Surrogate-model predictions

- 4H-SiC, complex of Ge at a Si site and Sc in place of one C atom: ML-estimated HSE06 (remark: shallow levels aren't counted) (+1/0) level measured from the valence band maximum 1.19 eV
- 2H-AlN, Be on Al's site next to Sn on Al's site: estimated HSE06 (remark: shallow levels aren't counted) thermodynamic charge transition level (0/-2) from the valence band 4.96 eV
- monoclinic ZrO2, W atom at an interstitial site in the +1 charge state: ML-estimated HSE06 long-range migration barrier 3.06 eV
- Si-I, nearest-neighbour pair of Al at a site normally held by Si and Zn at a site normally held by Si: ML-predicted HSE06 equilibrium binding energy at the conduction band's bottom -0.46 eV